Values estimated by a neural network.

formula  space group  theory  conduction spin splitting [meV]
Cu1 H14 I1 N2 O12  P-1  ML-r2SCAN + SOC  0
RbH₃₅C₂₉N₂O₅  P2₁  ML-r2SCAN + SOC  0
Br2 Cd3 H3 I1  P-1  ML-r2SCAN + SOC  0
Br3 H5 N6 Se1  C2/c  ML-r2SCAN + SOC  0
Ge1 Se2 Sr1  I-42d  ML-r2SCAN + SOC  3
Cs2Sc2HfSe6  C2/m  ML-r2SCAN + SOC  0
Li3 Na3 Po1 S1 Se1  P2₁2₁2  ML-r2SCAN + SOC  0
C15H11ClO4  P21  ML-r2SCAN + SOC  0
Ge1 O6 Pd2  Pnnm  ML-r2SCAN + SOC  0
Mg1 Mn1 Te2  Pna2₁  ML-r2SCAN + SOC  0
Li1 Ni1 P1 S4  I4/mcm  ML-r2SCAN + SOC  0
F6 Ge1 Mn2  P2₁/m  ML-r2SCAN + SOC  0
Bi1 O6 Sc1 Te1  P-31c  ML-r2SCAN + SOC  0
RbAcGeSb2Te3S4  Pm  ML-r2SCAN + SOC  29
Mg30 O32 Sn1 Y1  P4/mmm  ML-r2SCAN + SOC  0
B8 H10  P2₁/c  ML-r2SCAN + SOC  0